ML-r2SCAN+rVV10 predicts that barium tellurite (BaTeO3) (space group P21/m) has a formation energy of -2.14 eV/atom.
ML-PBE0 predicts that KTlPr4Ta2Mo4O24 (space group P2) has a formation energy of -2.66 eV/atom.